Machine-learning estimates, not calculations

- cadmium selenide (0001)B (P6_3mc)/indium phosphide (111)A (F-43m) stack: ML-predicted r2SCAN+rVV10 work of separation 1.69 J/m²
- rock salt-structured niobium nitride (001) with a strontium(001) overlayer: ML-predicted r2SCAN+rVV10 (remark: this method has passed no lab check, and failed one on pairs that react) work of separation 1.17 J/m²
- alumina(0001) (corundum type) with a CuAu(101) overlayer: ML-predicted r2SCAN+rVV10 (remark: this method failed a lab check: a work of adhesion's change between two substrates) work of separation 1.19 J/m²
- tungsten(110) (Im-3m)/palladium ditelluride (0001) (P-3m1) stack: ML-predicted r2SCAN+rVV10 work of separation 2.43 J/m²
- platinum diselenide (0001) (P-3m1)/Sb2Te2Se(0001) (R-3m) stack: ML-predicted r2SCAN+rVV10 (remark: this method failed a lab check: work of separation) work of separation 0.31 J/m²
- Co2FeGa(100) (Fm-3m)/tungsten carbide (10-10) (P-6m2) stack: ML-predicted r2SCAN+rVV10 work of separation 5.26 J/m²
- I41md TaAs(001) on Pm-3m PbTiO3(100): ML-predicted r2SCAN+rVV10 (remark: this method failed a lab check: work of separation) work of separation 2.11 J/m²
- PtCoO2(0001) (R-3m)/pentamolybdenum trisilicide (101) (I4/mcm) stack: ML-predicted r2SCAN+rVV10 work of separation 6.14 J/m²
- ditungsten boride (211) (I4/mcm)/Pd3Sn(100) (Pm-3m) stack: ML-predicted r2SCAN+rVV10 work of separation 4.33 J/m²
- copper(100) (Fm-3m)/zinc monoarsenide (001) (Pbca) stack: ML-predicted r2SCAN+rVV10 (remark: this method failed a lab check: work of separation) work of separation 1.8 J/m²
- CuAu(110) (P4/mmm)/Ta5N6(0001) (P6_3/mcm) stack: ML-predicted r2SCAN+rVV10 work of separation 2.71 J/m²
- TiRu(110) (Pm-3m)/indium monotelluride (100) (Fm-3m) stack: ML-predicted r2SCAN+rVV10 work of separation 2.22 J/m²
- antimony(0001) (R-3m)/Sb2TeSe2(0001) (R3m) stack: ML-predicted r2SCAN+rVV10 (remark: this method failed a lab check: work of separation) work of separation 0.36 J/m²
- manganese dioxide (100) (P4_2/mnm)/LaCuO2(11-20) (R-3m) stack: ML-predicted r2SCAN+rVV10 work of separation 0.89 J/m²
- tungsten mononitride (10-12) (P-6m2)/copper(I) iodide (110) (F-43m) stack: ML-predicted r2SCAN+rVV10 (remark: this method failed a lab check: work of separation) work of separation 1.93 J/m²
- CaGeN2(001) (I-42d)/CaMg2Sb2(0001) (P-3m1) stack: ML-predicted r2SCAN+rVV10 work of separation 1.39 J/m²
- LuMg(111) (Pm-3m)/Ti2GaN(0001) (P6_3/mmc) stack: ML-predicted r2SCAN+rVV10 work of separation 2.91 J/m²
- P63mc InN(11-20) on Fddd Sc2Te3(001): ML-predicted r2SCAN+rVV10 work of separation 0.8 J/m²
- rhombohedral trifluoride-structured aluminum fluoride (01−12) with a copper(001) overlayer: ML-predicted r2SCAN+rVV10 (remark: this method failed a lab check: a work of adhesion's change between two substrates) work of separation 0.38 J/m²
- Pm-3m TiRu(111) on Pnma BiF3(100): ML-predicted r2SCAN+rVV10 (remark: this method failed a lab check: work of separation) work of separation 2.29 J/m²
- Fm-3m Ir(111) on C2/c Y2GeO5(110): ML-predicted r2SCAN+rVV10 (remark: this method failed a lab check: work of separation) work of separation 1.68 J/m²
- molybdenum disulfide (0001) (P6_3/mmc)/lithium phosphide (10-10) (P6_3/mmc) stack: ML-predicted r2SCAN+rVV10 work of separation 0.33 J/m²
- niobium phosphide (001) (I4_1md)/dicalcium silicate (100) (Pnma) stack: ML-predicted r2SCAN+rVV10 (remark: this method failed a lab check: work of separation) work of separation 1.47 J/m²
- R-3m RbSmS2(0001) on I41/a BaWO4(101): ML-predicted r2SCAN+rVV10 work of separation 0.62 J/m²
- iridium(111) (Fm-3m)/gold(I) iodide (001) (P4_2/ncm) stack: ML-predicted r2SCAN+rVV10 (remark: this method failed a lab check: work of separation) work of separation 0.68 J/m²
- F-43m CuI(110) on R-3m CaCN2(01-12): ML-predicted r2SCAN+rVV10 work of separation 0.33 J/m²
- Ti2GaN(0001) (P6_3/mmc)/ytterbium(100) (Fm-3m) stack: ML-predicted r2SCAN+rVV10 work of separation 2.38 J/m²
- calcium orthogermanate (100) (Pnma)/magnesium tungstate (010) (P2/c) stack: ML-predicted r2SCAN+rVV10 work of separation 0.73 J/m²
- zinc oxide (11-20) (P6_3mc)/potassium hydride (110) (Fm-3m) stack: ML-predicted r2SCAN+rVV10 work of separation 1.28 J/m²
- silicon diselenide (010) (Ibam)/PdP2O6(010) (Pmna) stack: ML-predicted r2SCAN+rVV10 work of separation 0.2 J/m²
- VTc(110) (Pm-3m)/lead chlorofluoride (001) (P4/nmm) stack: ML-predicted r2SCAN+rVV10 (remark: this method failed a lab check: work of separation) work of separation 1.08 J/m²
- Pnnm CaCl2(010) on I4/mmm Ba2PbO4(001): ML-predicted r2SCAN+rVV10 work of separation 0.41 J/m²